Approximate values from a learned model for possibly hypothetical materials (not calculations).

ML-r2SCAN gives YErSn2Ge2Pt4 [Cmcm] a resistivity–mean free path product (ρλ) of 20.0 ×10⁻¹⁶ Ω m².

ML-r2SCAN gives CaAu2Te2 [I4/mmm] a resistivity–mean free path product (ρλ) of 59.7 ×10⁻¹⁶ Ω m².

ML-r2SCAN predicts that Y3ScRu4 [Pmmm] has a resistivity–mean free path product (ρλ) of 8.9 ×10⁻¹⁶ Ω m².

ML-r2SCAN gives La2MgIr3Co4 [P-4m2] a resistivity–mean free path product (ρλ) of 25.2 ×10⁻¹⁶ Ω m².

ML-r2SCAN gives Y5AlP4 [R-3m] a resistivity–mean free path product (ρλ) of 35.0 ×10⁻¹⁶ Ω m².

ML-r2SCAN predicts that Sc8MgRh2 [C2/m] has a resistivity–mean free path product (ρλ) of 30.6 ×10⁻¹⁶ Ω m².

ML-r2SCAN predicts that La4Ir2Se [R-3m] has a resistivity–mean free path product (ρλ) of 70 ×10⁻¹⁶ Ω m².

ML-r2SCAN gives MoZn2Ga [P4/mmm] a resistivity–mean free path product (ρλ) of 14.6 ×10⁻¹⁶ Ω m².

ML-r2SCAN predicts that ordered Ba0.25Sr0.75Pd2 [R3m] has a resistivity–mean free path product (ρλ) of 33.0 ×10⁻¹⁶ Ω m².

ML-r2SCAN gives Ca2PtGa8 [P4/mmm] a resistivity–mean free path product (ρλ) of 14.4 ×10⁻¹⁶ Ω m².

ML-r2SCAN predicts that V9Zn5Fe3Cu15 [I-4m2] has a resistivity–mean free path product (ρλ) of 19.1 ×10⁻¹⁶ Ω m².

ML-r²SCAN+rVV10 gives Ac3VO [Cmcm] a resistivity–mean free path product (ρλ) of 37.8 ×10⁻¹⁶ Ω m².